Estimated by a model fitted to DFT

We ran surrogate r2SCAN+rVV10 on a Bi₃Se₄(0001)/SrMg₂As₂(0001) junction (remark: this method failed a lab check: work of separation) and found that its work per unit area to separate the interface into two free surfaces is 0.59 J/m².
We ran surrogate r2SCAN+rVV10 on a Zr₅Te₄(110)/HfGe₂(010) junction and found that its work per unit area to separate the interface into two free surfaces is 1.68 J/m².
We ran surrogate r2SCAN+rVV10 on a Ti₃AlC₂(0001)/BaSb₂O₆(101̄1) junction (remark: this method failed a lab check: work of separation) and found that its work per unit area to separate the interface into two free surfaces is 5.44 J/m².
We ran surrogate r2SCAN+rVV10 on an AlAs(110)/LaScO₃(100) junction and found that its work per unit area to separate the interface into two free surfaces is 1.92 J/m².
We ran surrogate r2SCAN+rVV10 on R-3m RbSmO2(10-11) on P63mc CdBr2(0001) and found that its work per unit area to separate the interface into two free surfaces is 0.3 J/m².
When a Pt(111)/NbP(001) junction is calculated with surrogate r2SCAN+rVV10, the work per unit area to separate the interface into two free surfaces is 5.48 J/m².
We ran surrogate r2SCAN+rVV10 on Fm-3m AcH2(110) on P-3m1 CaCd2Sb2(0001) (remark: this method failed a lab check: work of separation) and found that its work per unit area to separate the interface into two free surfaces is 1.21 J/m².
We ran surrogate r2SCAN+rVV10 on I41md NbP(101) on I4/mmm HfH2(101) and found that its work per unit area to separate the interface into two free surfaces is 2.84 J/m².